crystal, symmetry, method, Fermi-level density of states [per eV per atom]
Ho2RhGe2, No. 12, ML-r2SCAN, 0.40